Surrogate-model predictions

- 3C-SiC (F-43m), Au on C's site next to interstitial Ni: ML-hybrid DFT (HSE06) pair binding energy (E_F = E_v + E_g/2, > 0 is attractive) 1.43 eV
- monoclinic HfO2 (P21/c), Y on Hf's site next to interstitial N: estimated hybrid DFT (HSE06) pair binding energy ((Y_Hf-Nᵢ)[0] from Y_Hf[−] + Nᵢ[+], > 0 is attractive) 0.56 eV
- diamond cubic elemental silicon (Fd-3m), interstitial carbon next to interstitial vanadium: ML-hybrid DFT (HSE06) pair binding energy (E_F = E_v + E_g/2, > 0 is attractive) 2.08 eV
- theta-aluminum(III) oxide, arsenic–aluminum complex (As_Al–Alᵢ): surrogate hybrid DFT (HSE06) pair binding energy (p-type limit, E_F = E_v, > 0 is attractive) -2.46 eV
- wurtzite AlN (P63mc), Ti on Al's site next to interstitial Cr: ML-estimated hybrid DFT (HSE06) pair binding energy (neutral defects, > 0 is attractive) 1.04 eV
- α-gallium mononitride, nitrogen–sodium complex (Nᵢ–Naᵢ): ML-predicted hybrid DFT (HSE06) pair binding energy ((Nᵢ-Naᵢ)[+] from Nᵢ[0] + Naᵢ[+], > 0 is attractive) 0.44 eV
- CaF2 (Fm-3m), Al on Ca's site next to O on F's site: ML-hybrid DFT (HSE06) pair binding energy ((Al_Ca-O_F)[0] from Al_Ca[+] + O_F[−], > 0 is attractive) 1.42 eV
- zinc-blende SiGe (F-43m), Sc on Si's site next to Sn on Ge's site, an ordered alloy: ML-predicted hybrid DFT (HSE06) pair binding energy (E_F = E_v + E_g/2, > 0 is attractive) 0.02 eV
- diamond-cubic germanium, arsenic–platinum complex (As_Ge–Pt_Ge): ML-estimated hybrid DFT (HSE06) pair binding energy (n-type limit, E_F = E_c, > 0 is attractive) 0.83 eV
- tungstenite (tungsten(IV) sulfide) (P6₃/mmc), beryllium–tantalum complex (Be_W–Ta_W): surrogate hybrid DFT (HSE06) pair binding energy ((Be_W-Ta_W)[−] from Be_W[0] + Ta_W[−], > 0 is attractive) 0.38 eV
- α-quartz SiO2 (P3221), Sr on Si's site next to interstitial Be: ML-predicted hybrid DFT (HSE06) pair binding energy ((Sr_Si-Beᵢ)[2+] from Sr_Si[0] + Beᵢ[2+], > 0 is attractive) 2.24 eV
- monoclinic gallium sesquioxide, hafnium–tellurium complex (Hf_Ga–Te_O): ML-estimated hybrid DFT (HSE06) pair binding energy ((Hf_Ga-Te_O)[+] from Hf_Ga[+] + Te_O[0], > 0 is attractive) -0.25 eV
- monoclinic zirconium(IV) oxide, strontium–vacancy complex (Sr_Zr–v_Zr): surrogate hybrid DFT (HSE06) pair binding energy ((Sr_Zr-v_Zr)[4−] from Sr_Zr[2−] + v_Zr[2−], > 0 is attractive) 0.74 eV
- wurtzite zinc monoxide, carbon–tin complex (C_O–Sn_Zn): ML-hybrid DFT (HSE06) pair binding energy ((C_O-Sn_Zn)[+] from C_O[−] + Sn_Zn[2+], > 0 is attractive) 1.98 eV
- zinc-blende gallium monoarsenide (F-43m), carbon–silicon complex (C_Ga–Si_As): surrogate hybrid DFT (HSE06) pair binding energy ((C_Ga-Si_As)[0] from C_Ga[+] + Si_As[−], > 0 is attractive) 0.94 eV
- hexagonal lanthanum sesquioxide, silver–carbon complex (Ag_La–C_O): estimated hybrid DFT (HSE06) pair binding energy (neutral defects, > 0 is attractive) 5.49 eV
- HfZrO4 (Pc), Mn on Zr's site next to Se on O's site, an ordered alloy: ML-estimated hybrid DFT (HSE06) pair binding energy (n-type limit, E_F = E_c, > 0 is attractive) 0.79 eV
- magnesium monoxide (Fm-3m), beryllium–beryllium complex (Be_Mg–Be_Mg): estimated hybrid DFT (HSE06) pair binding energy (E_F = E_v + E_g/2, > 0 is attractive) 0.38 eV
- anatase titanium(IV) oxide (I4₁/amd), phosphorus–vacancy complex (P_Ti–v_Ti): surrogate hybrid DFT (HSE06) pair binding energy ((P_Ti-v_Ti)[+] from P_Ti[+] + v_Ti[0], > 0 is attractive) 0.69 eV
- CuAu-I ordered InGaAs₂ (P-4m2), vacancy–fluorine complex (v_In–Fᵢ), an ordered alloy: ML-hybrid DFT (HSE06) pair binding energy ((v_In-Fᵢ)[−] from v_In[0] + Fᵢ[−], > 0 is attractive) 1.2 eV
- zinc-blende indium monophosphide, scandium–strontium complex (Sc_In–Sr_In): estimated hybrid DFT (HSE06) pair binding energy ((Sc_In-Sr_In)[−] from Sc_In[0] + Sr_In[−], > 0 is attractive) 0.03 eV
- rutile tin(IV) oxide (P4₂/mnm), nitrogen–hydrogen complex (N_O–Hᵢ): estimated hybrid DFT (HSE06) pair binding energy ((N_O-Hᵢ)[0] from N_O[−] + Hᵢ[+], > 0 is attractive) 1.56 eV
- ceria (ceric oxide), indium–silicon complex (In_Ce–Si_Ce): ML-hybrid DFT (HSE06) pair binding energy ((In_Ce-Si_Ce)[0] from In_Ce[−] + Si_Ce[+], > 0 is attractive) 0.55 eV
- sinoite (disilicon dinitride oxide), boron–fluorine complex (B_Si–Fᵢ): ML-estimated hybrid DFT (HSE06) pair binding energy ((B_Si-Fᵢ)[−] from B_Si[−] + Fᵢ[0], > 0 is attractive) 0.85 eV
- cubic yttrium sesquioxide (Ia-3), carbon–hydrogen complex (Cᵢ–Hᵢ): ML-estimated hybrid DFT (HSE06) pair binding energy (neutral defects, > 0 is attractive) 2.8 eV
- beta-Si3N4 (P63/m), Mg on Si's site next to Na on Si's site: surrogate hybrid DFT (HSE06) pair binding energy (n-type limit, E_F = E_c, > 0 is attractive) -2.48 eV